monoclinic Ag2Ga2GeO6 (C2/m, monoclinic) by ML-r2SCAN -> total (electronic + ionic) dielectric constant 8.6
monoclinic SrGdF5 (C2/c, monoclinic) by ML-r2SCAN -> total (electronic + ionic) dielectric constant 10.2
monoclinic VZnHg3S5 (Cm, monoclinic) by ML-r2SCANh -> total (electronic + ionic) dielectric constant 15.1
rhombohedral ZnSn(SO4)2 (R-3, rhombohedral) by ML-r2SCAN -> total (electronic + ionic) dielectric constant 28.4
orthorhombic Ba2Li5Ga4As5O19 (Pnma, orthorhombic) by ML-r2SCAN -> total (electronic + ionic) dielectric constant 9.5
rhombohedral K2Ti(IO3)6 (R-3, rhombohedral) by ML-r2SCAN -> total (electronic + ionic) dielectric constant 18.5
La4Si2O7Te3 (I41/amd) by ML-r2SCAN -> total (electronic + ionic) dielectric constant 19.2
MgZn3S4 (C2) by ML-r2SCAN and HSE06 -> total (electronic + ionic) dielectric constant 7.8
Ba3SrGe2O8 (P63) by ML-r2SCAN -> total (electronic + ionic) dielectric constant 15.1
monoclinic Au2SbAsTe2 (P2_1, monoclinic) by ML-r2SCAN and r2SCAN+rVV10 -> total (electronic + ionic) dielectric constant 22.7
orthorhombic Zn2SnGeN4 (Pmn2_1, orthorhombic) by ML-r2SCANh -> total (electronic + ionic) dielectric constant 10.5
KNa2GaO3 (Pnma) by ML-r2SCAN and HSE06 -> total (electronic + ionic) dielectric constant 9.6
monoclinic Lu2GaInO6 (P2_1/c, monoclinic) by ML-HSE06 -> total (electronic + ionic) dielectric constant 20.5
monoclinic Na3AlSbTeSe3 (P2_1/c, monoclinic) by ML-r2SCAN -> total (electronic + ionic) dielectric constant 13.3
cubic SiS3 (I432, cubic) by ML-r2SCAN and r2SCAN+rVV10 -> total (electronic + ionic) dielectric constant 5.23
monoclinic Ti3PuO8 (P2/c, monoclinic) by ML-HSE06 -> total (electronic + ionic) dielectric constant 43.3